Surrogate-model predictions

Fm-3m Cu(111) on P-3m1 BaMg2As2(10-11) / surrogate r2SCAN+rVV10 (remark: this method failed a lab check: work of separation) / work of interfacial separation 1.19 J/m2
PdSi(111) (MnP structure)/Ba(110) interface / surrogate r2SCAN+rVV10 (remark: this method has passed no lab check, and failed one on pairs that react) / work of separation (WoS) 2.12 J/m2
Im-3m Na(110) on Pbcn Mo2C(111) / surrogate r2SCAN+rVV10 / work of interfacial separation 1.47 J/m2
hexagonal Hf(10-11) covered by cubic ZrRh₃(110) / surrogate r2SCAN+rVV10 / work of interfacial separation 5.58 J/m2
bcc Li(111) covered by fcc Cu(100) / surrogate r2SCAN+rVV10 / work of interfacial separation 2.02 J/m2
orthorhombic BaPd(010) covered by hexagonal Mo₂GaC(0001) / surrogate r2SCAN+rVV10 / work of interfacial separation 1.96 J/m2
orthorhombic Cu₂GeTe₃(010) covered by fcc Ag(111) / surrogate r2SCAN+rVV10 / work of interfacial separation 0.9 J/m2
P6/mmm LaZn5(0001) on Fd-3m LaRu2(111) / surrogate r2SCAN+rVV10 / work of interfacial separation 2.97 J/m2
cubic C(111) covered by orthorhombic MgGeN₂(100) / surrogate r2SCAN+rVV10 / work of interfacial separation 3.53 J/m2
P-3m1 TiSe2(0001) on Cmc21 WP2(010) / surrogate r2SCAN+rVV10 / work of interfacial separation 0.32 J/m2
orthorhombic Si₂N₂O(100) covered by hexagonal MoSe₂(0001) / surrogate r2SCAN+rVV10 / work of interfacial separation 0.39 J/m2
hexagonal Ru₇B₃(10-10) covered by tetragonal TiGa₃(101) / surrogate r2SCAN+rVV10 / work of interfacial separation 4.21 J/m2
tetragonal Cu₂HgSiTe₄(001) covered by tetragonal LaCuOS(001) / surrogate r2SCAN+rVV10 / work of interfacial separation 1 J/m2
P4/mmm NbIr(110) on I4/mcm CoSn2(101) / surrogate r2SCAN+rVV10 / work of interfacial separation 3.45 J/m2
PtCoO₂(01−12) (delafossite structure)/Ce(111) interface / surrogate r2SCAN+rVV10 (remark: this method has passed no lab check, and failed one on pairs that react) / work of separation (WoS) 3.58 J/m2
cubic Nb₃Sn(100) covered by cubic Cu₃Au(100) / surrogate r2SCAN+rVV10 / work of interfacial separation 3.61 J/m2
Ir(001) on NiGe(210) (MnP structure) / surrogate r2SCAN+rVV10 (remark: this method has passed no lab check, and failed one on pairs that react) / work of separation (WoS) 3.97 J/m2
Fm-3m HfB12(100) on Pnma Ir2Si(001) / surrogate r2SCAN+rVV10 / work of interfacial separation 4.01 J/m2
rhombohedral MoS₂(0001) covered by rhombohedral ZnGeO₃(0001) / surrogate r2SCAN+rVV10 / work of interfacial separation 0.52 J/m2
hexagonal Cd(10-10) covered by hexagonal ZrNi₃(10-10) / surrogate r2SCAN+rVV10 / work of interfacial separation 2.81 J/m2
tetragonal BaCu₂O₂(001) covered by cubic CsF(100) / surrogate r2SCAN+rVV10 / work of interfacial separation 0.75 J/m2
trigonal ZrSe₂(0001) covered by hexagonal TaB₂(0001) / surrogate r2SCAN+rVV10 (remark: this method failed a lab check: work of separation) / work of interfacial separation 1.7 J/m2
MgO(001) (rock salt structure)/Pt(111) interface / surrogate r2SCAN+rVV10 (remark: this method failed a lab check: a work of adhesion's change between two substrates) / work of separation (WoS) 1.07 J/m2
cubic CoCr₂O₄(100) covered by tetragonal TiAl(110) / surrogate r2SCAN+rVV10 (remark: this method failed a lab check: work of separation) / work of interfacial separation 3.61 J/m2
Pm-3m ScAl3(100) on P6/mmm NbB2(0001) / surrogate r2SCAN+rVV10 / work of interfacial separation 4.21 J/m2
hexagonal SrAgP(10-12) covered by orthorhombic Y₄C₅(110) / surrogate r2SCAN+rVV10 (remark: this method failed a lab check: work of separation) / work of interfacial separation 1.34 J/m2
orthorhombic CaTiO₃(010) covered by tetragonal Ir₃Si(001) / surrogate r2SCAN+rVV10 (remark: this method failed a lab check: work of separation) / work of interfacial separation 2.46 J/m2
Pm-3m BaSnO3(100) on P-62m CaAgAs(10-10) / surrogate r2SCAN+rVV10 / work of interfacial separation 2.37 J/m2
Fm-3m Au(110) on I4/mcm Nb5Ge3(110) / surrogate r2SCAN+rVV10 / work of interfacial separation 3.43 J/m2
P4/mmm NbIr(101) on I-43m Pd16S7(110) / surrogate r2SCAN+rVV10 / work of interfacial separation 3.55 J/m2
Im-3m W(110) on Fm-3m HoN(100) / surrogate r2SCAN+rVV10 (remark: this method failed a lab check: work of separation) / work of interfacial separation 2.59 J/m2
α-MoGe₂(001) covered by 1T-PdTe₂(0001) / surrogate r2SCAN+rVV10 / work of interfacial separation 1.82 J/m2